Compound  Symmetry  Case  Method  Result
SnZr2O6  C2/m  -  ML-r2SCAN+U and HSE06  electronic permittivity 4.16
Mo7Bi8Se14S12  P2_1  -  ML-r2SCAN+rVV10  predicted band gap 0.53 eV
Cr2SrSb2O7  R32  -  ML-DFT-r2SCAN  static permittivity 8.6
V2Sc4Zr2Si3  P-1  (1 2 -2) facet  ML-DFT-r2SCAN  work function 3.55 eV